Formula	Symmetry	Theory	11 component of the elastic stiffness tensor in Voigt notation [GPa]
tetragonal DyMn12	I-4m2	ML-r²SCAN	157
tetragonal La2MgRhGe4	P4mm	ML-r²SCAN	132
Li3La15Mg2Sn6	P-42m	ML-r²SCAN	69
tetragonal TaMoN	P4/nmm	ML-r²SCAN	594
Zr4CoRu	I422	ML-r²SCAN	179
trigonal LaZn3Al8	P3m1	ML-r²SCAN	121
orthorhombic MgHf2Ni2Rh2Al	Amm2	ML-r²SCAN	236
tetragonal MgRh2Ni9	P4/mmm	ML-r²SCAN	278
orthorhombic CaRh2Sn4	Pnma	ML-r²SCAN	145
tetragonal Zr2MnIn2Ag5Pd3	I4mm	ML-r²SCAN	165
cubic CuInP	F-43m	ML-r²SCAN	120
rhombohedral La2ScCo9	R-3m	ML-r²SCAN	156
cubic BaRu7	Fm-3m	ML-r²SCAN	320
hexagonal La3BeCrS7	P63	ML-r²SCAN	99
tetragonal V5N3	I4/mcm	ML-r²SCAN	517
cubic Li3HgN	Pm-3m	ML-r²SCAN	88